Estimates only: a machine-learned model predicted what each named method would give, and no value below is a calculation or measurement. Some random noise has been added.

This section concerns Re occupying one B site and one La atom in place of a host B atom on neighbouring sites in cubic BN, whose neutral-pair binding energy (positive when the pair is more stable than its separate neutral parts) in ML-HSE06 is about 0.4 eV.
For W on the Ga sublattice directly beside Se on the Sb sublattice in GaSb (F-43m) (remark: all defects neutral), the binding energy expected from ML-HSE06 is 0.5 eV.
For the first-neighbour pair formed by substitutional Cl on the Se site and one C atom in place of a host Se atom in bulk 2H-WSe2, ML-HSE06 gives the binding energy (energy released when two neutral defects form a neutral pair) as 1.1 eV.
Method: ML-HSE06; property: pair binding energy; structure: an extra Na atom on the monolayer adjacent to an added Co atom on top of the layer in monolayer MoTe2 (remark: all defects neutral); value: about 1.0 eV.
According to ML-HSE06, the pairing energy (isolated neutral defects minus neutral pair, positive if bound) for the Te monovacancy immediately neighbouring the Ti interstitial in CdTe equals about 1.80 eV.
System: the Cl_S substitutional defect and one Mo atom adsorbed on the sheet on neighbouring sites in monolayer WS2; functional: ML-HSE06; pair dissociation energy (energy needed to split the neutral pair into isolated neutral defects): 2.2 eV.
If you need the pair binding energy (energy of the isolated neutral defects minus that of the neutral pair) for SiC (P63mc) containing interstitial N and the Ru_i defect as nearest neighbours, ML-HSE06 gives 2.9 eV.
The ML-HSE06 value of the binding energy for a defect pair in monolayer MoS2 with O on the S sublattice next to an extra O atom on the monolayer (remark: all defects neutral) is 0.4 eV.
For the Zn interstitial in the first coordination shell of the Hf interstitial in InGaAs2, the neutral-pair binding energy expected from ML-HSE06 is 0.7 eV.
ML-HSE06 predicts the pair binding energy (energy of the isolated neutral defects minus that of the neutral pair) for interstitial Ru in the first coordination shell of In at a site normally held by Zn in ZnO to be 0.38 eV.
In this work, the neutral-pair binding energy for one O atom in an interstitial position and one Sc atom in an interstitial position on neighbouring sites in HfSiO4 at the ML-HSE06 level is 5.2 eV.
If ML-HSE06 is used for B at an interstitial site as a nearest neighbour of the W monovacancy in bulk 2H-WSe2 (remark: all defects neutral), the resulting pair binding energy is 2.9 eV.
